monoclinic ZnIn2Ga2As4Te [Cm], (2 0 1) surface plane / ML-r2SCAN / IP 5.20 eV
LiSr4 [I4/mmm], (110) surface / ML-r2SCAN / specific surface energy 0.38 J/m²